Surrogate-model predictions

When Pnma PtGe(011) on P63/mmc Co(0001) is calculated with ML-r2SCAN+rVV10, the work of separation per unit area is 2.7 J/m².

When the Ag$_3$Sn(100)/hexagonal MoTe$_2$(0001) interface is calculated with ML-r2SCAN+rVV10 (remark: this method failed a lab check: work of separation), the work of separation per unit area is 0.62 J/m².

We ran ML-r2SCAN+rVV10 on the Bi$_3$Se$_4$(0001)/YCo$_5$(0001) interface and found that its work of separation per unit area is 2.1 J/m².

We ran ML-r2SCAN+rVV10 on the Pd$_3$Sn(100)/trigonal La$_2$O$_3$(0001) interface (remark: this method failed a lab check: work of separation) and found that its work of separation per unit area is 1.14 J/m².

We ran ML-r2SCAN+rVV10 on the V$_3$B$_2$(100)/SrTa$_2$O$_6$(100) interface (remark: this method failed a lab check: work of separation) and found that its work of separation per unit area is 2.07 J/m².

When the Au(111)/Bi$_2$Te$_3$(0001) interface is calculated with ML-r2SCAN+rVV10 (remark: this method failed a lab check: work of separation), the work of separation per unit area is 0.69 J/m².

We ran ML-r2SCAN+rVV10 on I4/mmm TiAl3(101) on P63/mmc LiO(10-10) (remark: this method failed a lab check: work of separation) and found that its work of separation per unit area is 2.86 J/m².

We ran ML-r2SCAN+rVV10 on the Be(0001)/LaGaO$_3$(100) (orthorhombic perovskite type) interface (remark: this method failed a lab check: a work of adhesion's change between two substrates) and found that its interface separation energy is 1.36 J/m².

When the Ni$_2$Si(100)/ferroelectric orthorhombic ZrO$_2$(100) interface is calculated with ML-r2SCAN+rVV10 (remark: this method failed a lab check: work of separation), the work of separation per unit area is 1.74 J/m².

We ran ML-r2SCAN+rVV10 on the Gd$_2$Sn$_2$O$_7$(110)/As$_2$Se$_3$(010) interface and found that its work of separation per unit area is 0.29 J/m².

We ran ML-r2SCAN+rVV10 on Fm-3m VN(100) on Cmcm HfGe2(010) and found that its work of separation per unit area is 2.17 J/m².

When the hexagonal Co(0001)/CuGaSe$_2$(101) interface is calculated with ML-r2SCAN+rVV10 (remark: this method failed a lab check: work of separation), the work of separation per unit area is 1.85 J/m².

We ran ML-r2SCAN+rVV10 on the Zr$_5$Al$_3$C(0001)/AlB2-type YSi$_2$(11$\bar{2}$0) interface and found that its work of separation per unit area is 3.05 J/m².

When I4/mcm Fe2B(101) on P6/mmm YCu5(10-10) is calculated with ML-r2SCAN+rVV10, the work of separation per unit area is 3.13 J/m².

We ran ML-r2SCAN+rVV10 on the Ta$_2$N(0001)/In$_4$Te$_3$(010) interface (remark: this method failed a lab check: work of separation) and found that its work of separation per unit area is 2.24 J/m².

When the Mo$_3$Si(110)/Ru(0001) interface is calculated with ML-r2SCAN+rVV10, the work of separation per unit area is 4.99 J/m².

When the Hf$_2$S(0001)/Pd$_2$B(101) interface is calculated with ML-r2SCAN+rVV10, the work of separation per unit area is 4.34 J/m².

We ran ML-r2SCAN+rVV10 on the hexagonal La(0001)/MoSe$_2$(0001) interface (remark: this method failed a lab check: work of separation) and found that its work of separation per unit area is 1.26 J/m².

When Pm-3m TiIr3 (110) on an I-42m Cu2ZnGeS4 (001) substrate is calculated with ML-r2SCAN+rVV10 (remark: this method failed a lab check: work of separation), the work of separation per unit area is 2.31 J/m².

We ran ML-r2SCAN+rVV10 on the LaCuO$_3$(01$\bar{1}$2)/CoSi$_2$(110) interface and found that its work of separation per unit area is 4.66 J/m².

When the LaSe(100)/TiRu(110) interface is calculated with ML-r2SCAN+rVV10, the work of separation per unit area is 2.33 J/m².

We ran ML-r2SCAN+rVV10 on the Ru(0001)/Ir$_3$Si(101) interface and found that its work of separation per unit area is 5.47 J/m².

We ran ML-r2SCAN+rVV10 on the Au(111)/YSi(010) (CrB type) interface (remark: this method has passed no lab check, and failed one on pairs that react) and found that its interface separation energy is 2.52 J/m².

We ran ML-r2SCAN+rVV10 on the LaSeF(10$\bar{1}$2)/KSmS$_2$(0001) interface and found that its work of separation per unit area is 0.39 J/m².